compound; space group; case; method; remark; result
Sr3C14O3; P-1; -; ML-r²SCAN+rVV10; -; incompressibility 119 GPa
GaLiSe2; Pmc21; (120)-oriented surface; ML-r²SCAN+rVV10; -; ionization energy 6.03 eV
ordered In0.5Ga0.5N; I-42d; rhodium replacing gallium (RhGa); ML-r²SCAN with HSE06 band edges; further charges may be stable; charge-state transition level (+/0) referenced to the VBM 1.28 eV
Au2Sc; I4/mmm; -; ML-PBEsol + spin-orbit coupling; -; electrical resistivity at 300 K 10.6 μΩ cm
FeScSrGe4; Cmmm; -; ML-r2SCAN; -; shear modulus of elasticity 41.6 GPa
BaAl4S7; Pc; -; ML-r2SCAN; -; valence-band hole effective mass 3.4 mₑ
a-AsS (atomic ratio As:S = 46:54); -; -; ML-r²SCAN+rVV10; a learned potential made the glass; volumetric mass density 3.25 g cm⁻³
TaNaS2; P-6m2; magnesium replacing sodium (MgNa); ML-DD-RSH-CAM; further charges may be stable; charge-state transition level (+/0) referenced to the VBM 1.21 eV
V16TeSe15; Fmm2; -; ML-r2SCAN; -; κ_L (avg., isotopically pure, 300 K, r2SCAN-BTE) 7.8 W m⁻¹ K⁻¹
Hg5Be3Cl6F8; C2/m; -; ML-r²SCAN+rVV10; -; valence-band hole effective mass 3.21 mₑ
Cr(110)/fluorite-type CeO2(110); -; -; ML-r²SCAN+rVV10; this method failed a lab check; work of separation (WoS) 2.49 J/m^2
MnRh7Sb2; I4/mmm; -; ML-r2SCAN; -; predicted energy gap 0.00 eV
Rh8Zn4Al4Y3Ca3; Immm; -; ML-r2SCAN; -; heat of formation -0.73 eV/atom
hexagonal C(0001) on cubic Na2Se(111); -; -; ML-r²SCAN+rVV10; this method failed a lab check; work of interfacial separation 0.26 J/m^2
orthorhombic Ag3PS4(100) on tetragonal Ba3In2O6(001); -; -; ML-r²SCAN+rVV10; this method failed a lab check; work of interfacial separation 0.64 J/m^2
Be4MgSe2S3; Cmc21; (110)-oriented surface; ML-r²SCAN+rVV10; -; γ_surf 0.64 J/m^2
AlCs6Sb3; P63/mmc; -; ML-HSE06; -; predicted energy gap 1.11 eV
Ba3Ge2B6O16; P21; -; ML-r²SCAN+rVV10; -; electron band mass 0.65 mₑ
Ga(010) on HfN(001) (rock salt structure); -; -; ML-r²SCAN+rVV10; this method failed a lab check; work of separation (WoS) 2.11 J/m^2
SrIn2S4; Fddd; Li on Sr's site; ML-r²SCAN+rVV10 with HSE06 band edges; further charges may be stable; charge-state transition level (0/−) referenced to the VBM 0.68 eV
TiBa3N3; P63/m; -; ML-r2SCAN; -; shear modulus of elasticity 18.8 GPa
a-Ca22.7Mg10.7Ta9.4O57.1; -; -; an ML model of a learned potential; -; volumetric mass density 4.73 g cm⁻³
AgCr2W; Cmcm; (001)-oriented surface; ML-r2SCAN; -; γ_surf 1.31 J/m^2
hexagonal NbN(10-12)/tetragonal SnO2(100) stack, lattice match 2; -; -; ML-r²SCAN+rVV10 with HSE06 band edges; this method failed a lab check; n-type Schottky barrier -0.55 eV